Estimated by a model fitted to DFT

| compound | method | ideal work of separation (W_sep) [J m-2] |
|---|---|---|
| Pm-3m TiTc(110) on P63/mmc ZrNi3(10-10) | estimated r2SCAN+rVV10 | 4.6 |